Machine-learning estimates, not calculations

| Crystal | Method | Remark | Result |
|---|---|---|---|
| Pm-3m Ti3AlN(100) on Pm-3m LaPd3(110) | ML-predicted r2SCAN+rVV10 | - | work of interfacial separation 3.45 J/m2 |
| P63/mmc Cd(0001) on Fd-3m YNi2(111) | ML-predicted r2SCAN+rVV10 | - | work of interfacial separation 2.36 J/m2 |
| I4/mmm Tb2O2Te(101) on Pnnm Bi2O2S(110) | ML-predicted r2SCAN+rVV10 | - | work of interfacial separation 1.4 J/m2 |
| NbN (100) (Fm-3m) deposited on CaPtO3 (011) (Cmcm) | ML-predicted r2SCAN+rVV10 | this method failed a lab check: work of separation | work of interfacial separation 3.03 J/m2 |
| LaOF (101) (P4/nmm) deposited on RbTbS2 (0001) (R-3m) | ML-predicted r2SCAN+rVV10 | - | work of interfacial separation 0.26 J/m2 |
| FePt (100) (P4/mmm) deposited on AuSn4 (001) (Ccce) | ML-predicted r2SCAN+rVV10 | - | work of interfacial separation 2.92 J/m2 |
| P6/mmm VB2(10-12) on Cmcm TaB(001) | ML-predicted r2SCAN+rVV10 | - | work of interfacial separation 4.68 J/m2 |
| B-terminated ReB2 (0001)/Ru (0001) interface | ML-predicted r2SCAN+rVV10 | this method has passed no lab check, and failed one on pairs that react | work of separation (WoS) 3.98 J/m2 |